These calculated values have been blurred a little, so none is exact

Compound, Space group, System, Method, Remark, Result
Si, -, Au substitutional next to a N substitutional (AuSi–NSi), approximate DFT-HSE06, -, (1+/0) CTL above the VBM -0.07 eV
GaP, -, substitutional O impurity at the P site next to a P vacancy defect (OP–VP), approximate DFT-HSE06, the host may rearrange around O_P–v_P(0); O_P–v_P(-1) can rearrange into a lower defect; the host may rearrange around O_P–v_P(-1); O_P–v_P can rearrange into a lower defect, (0/1−) CTL above the VBM 1.42 eV
tetragonal rutile SnO2, -, substitutional In impurity at the Sn site next to a substitutional In impurity at the Sn site (InSn–InSn), approximate DFT-HSE06, -, (1+/0) CTL above the VBM 0.6 eV
GaN, -, substitutional Sc impurity at the Ga site next to a N vacancy defect (ScGa–VN), approximate DFT-HSE06, -, (2+/1+) CTL above the VBM 0.24 eV
fluorite CaF2, -, substitutional Y impurity at the Ca site next to a F vacancy defect (YCa–VF), approximate DFT-HSE06, -, (2+/1+) CTL above the VBM 6.73 eV
α-quartz SiO2, -, substitutional Ge impurity at the Si site next to a substitutional S impurity at the O site (GeSi–SO), approximate DFT-HSE06, -, (1+/0) CTL above the VBM 1.79 eV
zinc blende SiGe, -, "Ge vacancy defect next to a Si vacancy defect (VGe–VSi), ordered arrangement of the alloy atoms", approximate DFT-HSE06, v_Ge–v_Si can rearrange into a lower defect, (1−/2−) CTL above the VBM 0.6 eV
HfO2, Pca21, Ti on Hf's site next to Zr on Hf's site, approximate DFT-HSE06, -, (0/1−) CTL above the VBM 4.07 eV